# Output of a DFT surrogate for materials that may not exist

ML-r2SCAN+rVV10 with HSE06 band edges run on rhombohedral Bi(0001) deposited on orthorhombic KO(111) (remark: this method failed a lab check) finished: electron Schottky barrier = 3.32 eV
ML-DFT (r2SCAN) run on Ca2BiO6P in Cmc21, No. 36 finished: low-frequency dielectric constant = 11.5